Estimated by a model fitted to DFT

ML-estimated r2SCAN+rVV10 run on NiAl (110)/Ba2SnO4 (001) (remark: this method failed a lab check: work of separation) finished: work of separation = 1.06 J/m²
ML-estimated r2SCAN+rVV10 run on Zr (10-10)/Nb2B3 (010) finished: work of separation = 4.24 J/m²
ML-estimated r2SCAN+rVV10 run on Nb4O5 (101)/Ta (110) finished: work of separation = 3.3 J/m²
ML-estimated r2SCAN+rVV10 run on P4/mbm Nb3B2(110) on P6/mmm ZrB2(10-11) finished: work of separation = 4.57 J/m²
ML-estimated r2SCAN+rVV10 run on TiSe2 (0001)/InGaSb2 (112) [zincblende (110)] (remark: this method failed a lab check: work of separation) finished: work of separation = 0.27 J/m²
ML-estimated r2SCAN+rVV10 run on CuAu (001)/GaF3 (10-14) (remark: this method failed a lab check: work of separation) finished: work of separation = 1.11 J/m²
ML-estimated r2SCAN+rVV10 run on Mo2N (001) with a RuAl (110) overlayer (remark: this method has passed no lab check, and failed one on pairs that react) finished: work of separation = 3.77 J/m²
ML-estimated r2SCAN+rVV10 run on TiRu (111)/Ni3Sn4 (001) finished: work of separation = 3.53 J/m²
ML-estimated r2SCAN+rVV10 run on HoHg (100)/Pt (100) finished: work of separation = 5.24 J/m²
ML-estimated r2SCAN+rVV10 run on MgSe2 (100)/PbClF (001) finished: work of separation = 0.25 J/m²
ML-estimated r2SCAN+rVV10 run on KAgO (110)/Lu2WO6 (001) finished: work of separation = 1.14 J/m²
ML-estimated r2SCAN+rVV10 run on K2Pt (111)/SrSi6N8 (010) finished: work of separation = 0.62 J/m²
ML-estimated r2SCAN+rVV10 run on Ta3N5 (011) with a Cu (001) overlayer (remark: this method failed its lab check) finished: work of separation = 1.52 J/m²
ML-estimated r2SCAN+rVV10 run on Ru (10-11)/Os (10-10) finished: work of separation = 6.28 J/m²
ML-estimated r2SCAN+rVV10 run on Nb (110)/ZrSi (111) finished: work of separation = 3.72 J/m²
ML-estimated r2SCAN+rVV10 run on SrSnO3 (001)/Ge (100) finished: work of separation = 1.69 J/m²
ML-estimated r2SCAN+rVV10 run on TiSi2 (001) [Cmcm]/MgWO4 (010) (remark: this method failed a lab check: work of separation) finished: work of separation = 0.64 J/m²
ML-estimated r2SCAN+rVV10 run on Pm-3m LaPb3(110) on P42/nmc Nb4O5(100) finished: work of separation = 2.72 J/m²
ML-estimated r2SCAN+rVV10 run on hexagonal NbN (10-10)/KSnAs (10-10) (remark: this method failed a lab check: work of separation) finished: work of separation = 1.05 J/m²
ML-estimated r2SCAN+rVV10 run on CuAl2 (110)/LiCl (100) (remark: this method failed a lab check: work of separation) finished: work of separation = 0.32 J/m²
ML-estimated r2SCAN+rVV10 run on Pm-3m Pd3Sn(110) on Pnma NiSi(001) finished: work of separation = 3.63 J/m²
ML-estimated r2SCAN+rVV10 run on RbLaSe2 (0001)/Ca2AsI (0001) finished: work of separation = 0.21 J/m²
ML-estimated r2SCAN+rVV10 run on SnS (100)/AcCl3 (10-10) finished: work of separation = 0.21 J/m²
ML-estimated r2SCAN+rVV10 run on P63/mmc Co(0001) on P6/mmm HfB2(11-20) finished: work of separation = 4.2 J/m²